Estimated by a model fitted to DFT

formula, symmetry, case, method, result
monoclinic HfO2, -, nearest-neighbor pair of an oxygen atom at an interstitial site and a Na_Hf substitution, ML-estimated HSE06, energy gain upon Na_Hf(-1) + O_i(+2) → Na_Hf–O_i(+1) 1.95 eV
InGaZnO4, P2/m, "P on Zn's site next to Sn on Zn's site, an ordered alloy", estimated HSE06, pair binding energy (P_Zn(+1) + Sn_Zn(+2) → P_Zn–Sn_Zn(+3)) -0.26 eV
β-Si3N4, -, nearest-neighbor pair of a Mn atom at an interstitial site and a Fe_i interstitial, ML-HSE06, complex binding energy with E_F at the conduction band's bottom 0.33 eV
c-Si, -, nearest-neighbor pair of P in place of one Si atom and substitutional Cd on the Si sublattice, surrogate HSE06, binding energy with the Fermi level at the valence band's top 0.68 eV
wurtzite GaN, -, first-neighbour pair formed by a single Mo atom replacing Ga and a single K interstitial, ML-estimated HSE06, pair binding energy (Mo_Ga(+3) + K_i(+1) → Mo_Ga–K_i(+4)) -1.28 eV
α-Al2O3, -, W at an Al site beside Sn in place of one Al atom, ML-predicted HSE06, binding energy of the complex formed via Sn_Al(+1) + W_Al(0) → Sn_Al–W_Al(+1) 0.17 eV
wurtzite AlN, P63mc, complex of substitutional Mg on the Al sublattice and Sb replacing an Al atom, estimated HSE06, fixed-charge binding energy (q = -1) 0.17 eV
"Hf0.5Zr0.5O2 in hafnia's polar orthorhombic form, with Hf and Zr in alternate (001) planes", -, complex of a copper atom occupying a zirconium site and strontium on the zirconium site, ML-HSE06, charge-neutral pair binding energy 1.36 eV
4H-SiC, -, C_i-Cu_i complex, estimated HSE06, binding energy (attraction positive) for C_i(+1) + Cu_i(+1) → C_i–Cu_i(+2) 0.15 eV
monoclinic ZrO2, P21/c, Sn_Zr-Ni_i pair, ML-HSE06, energy gain upon Sn_Zr(-2) + Ni_i(0) → Sn_Zr–Ni_i(-2) 0.53 eV
β-Ga2O3, -, one S atom in place of a host O atom and the Y-on-Ga substitution side by side, ML-HSE06, charge-neutral pair binding energy -0.36 eV